Estimated by a model fitted to DFT

Within estimated HSE06 hybrid DFT, a Zn_Si-Zn_Si pair in beta-N4Si3 is found to have a binding energy for Zn_Si^{×} + Zn_Si^{×} -> (Zn_Si–Zn_Si)^{×} (positive means attraction) of 0.76 eV.